amorphous Co73B16Sc11
functional: ML-DFT-r2SCAN
remark: a learned potential made the glass
ΔEf: -0.04 eV/atom